Output of a DFT surrogate (not simulated directly):

| Formula | Space group | System | Functional | Valence band maximum below the vacuum level [eV] |
|---|---|---|---|---|
| BeP2 | Pna21 | (100) surface | ML-r²SCAN+rVV10 | 5.26 |